Estimates from a network trained on simulations for known or invented materials (not simulated directly):

ML-hybrid DFT (HSE06) predicts that tricesium hexafluoroaluminate [#148] has a predicted bandgap energy of 8.48 eV.
ML-hybrid DFT (HSE06) predicts that RhGeTe [P21] has a predicted bandgap energy of 0.72 eV.
ML-hybrid DFT (HSE06) predicts that Ba$_{3}$Mn$_{6}$Ni$_{2}$Ag$_{2}$RhF$_{28}$ [#2] has a predicted bandgap energy of 2.15 eV.
ML-hybrid DFT (HSE06) gives C$_{4}$N$_{2}$F$_{12}$ [#2] a predicted bandgap energy of 7.48 eV.
ML-hybrid DFT (HSE06) predicts that BaSm$_{2}$Mn$_{2}$As$_{4}$ [#122] (remark: 4f levels left out) has a predicted bandgap energy of 0.86 eV.
ML-hybrid DFT (HSE06) gives Ba2CdP2 [Cmc21] a predicted bandgap energy of 1.35 eV.
ML-hybrid DFT (HSE06) gives NiBi$_{2}$Pd$_{2}$Rh [#99] a predicted bandgap energy of 0.00 eV.
ML-hybrid DFT (HSE06) gives CsCoScSe$_{3}$ [#1] a predicted bandgap energy of 2.23 eV.
ML-hybrid DFT (HSE06) gives CaMn$_{2}$SbO$_{4}$ [#15] a predicted bandgap energy of 0.00 eV.
ML-DD-r2SCANH with spin-orbit coupling gives calcium selenate [#88] a predicted bandgap energy of 7.60 eV.
ML-GW (G0W0 from r2SCAN) gives Ag$_{2}$In$_{2}$GeS$_{6}$ [#9] a predicted bandgap energy of 2.17 eV.
ML-hybrid DFT (HSE06) gives C$_{7}$H$_{8}$BrCuN$_{3}$O$_{2}$ [#2] a predicted bandgap energy of 3.13 eV.
ML-GW (G0W0 from r2SCAN) gives ScFe$_{6}$Si$_{6}$Pd$_{2}$ [#15] a predicted bandgap energy of 0.15 eV.
ML-hybrid DFT (HSE06) predicts that SrPb(AuO$_{3}$)$_{2}$ [#148] has a predicted bandgap energy of 2.87 eV.
ML-GW (G0W0 from r2SCAN) predicts that Mg3TaON3 [R3m] has a predicted bandgap energy of 2.77 eV.
ML-hybrid DFT (HSE06) predicts that Ag$_{3}$Sc$_{3}$HfS$_{8}$ [#75] has a predicted bandgap energy of 1.98 eV.
ML-GW (G0W0 from r2SCAN) predicts that BH [Fddd] has a predicted bandgap energy of 7.15 eV.
ML-hybrid DFT (HSE06) predicts that Mn$_{4}$Pd$_{5}$Zn [#123] has a predicted bandgap energy of 0.00 eV.
ML-HSE06+D3 gives BaCdZnSb$_{2}$ [#62] a predicted bandgap energy of 0.35 eV.
ML-DD-r2SCANH with spin-orbit coupling predicts that BiNbS$_{4}$ [#194] has a predicted bandgap energy of 0.42 eV.
ML-hybrid DFT (HSE06) predicts that La$_{4}$Y$_{4}$Tl$_{7}$AlO$_{24}$ [#1] has a predicted bandgap energy of 2.27 eV.
ML-hybrid DFT (HSE06) predicts that strontium niobium oxynitride [#62] has a predicted bandgap energy of 1.93 eV.
ML-hybrid DFT (HSE06) predicts that C$_{17}$H$_{13}$I$_{2}$NO$_{4}$ [#2] has a predicted bandgap energy of 3.23 eV.
ML-hybrid DFT (HSE06) predicts that AcSeBr [#14] has a predicted bandgap energy of 3.60 eV.